Estimates for ideal, clean interfaces

L21 Co2FeAl(110) on top of monoclinic HgCdO2(100); surrogate r2SCAN+rVV10 (remark: this method failed a lab check: work of separation); work of separation 2.4 J m⁻²
hexagonal Be(0001) on top of monoclinic MoO2(010); surrogate r2SCAN+rVV10; work of separation 2.8 J m⁻²
hexagonal Co(0001) on top of rhombohedral KLaO2(10-14); surrogate r2SCAN+rVV10 (remark: this method failed a lab check: work of separation); work of separation 0.7 J m⁻²
Sb(0001) on top of Ga2O3(11−20) (corundum type); surrogate r2SCAN+rVV10 (remark: this method failed a lab check: a work of adhesion's change between two substrates); work of separation 0.4 J m⁻²